Estimates, from a fitted model

ML-estimated cell parameter a [Å]
Nb3H (space group Pm-3n, cubic) = 5.088
Cu15Ge4 (space group I-43d) = 7.33
BiBa2S3F (space group P6_3/m, hexagonal) = 6.093
Al1.5EuGa0.5Si2 (space group P-3m1, trigonal) = 4.186
Sr5HP3 (space group P6_3/mcm, hexagonal) = 8.42
Ta2Ni(PbSe3)3 (space group Pm-3m, cubic) = 4.891
Er2Cu2Sn (space group P4/mbm, tetragonal) = 7.42
Al2VAg2Se4 (space group P4_2/mcm, tetragonal) = 6.70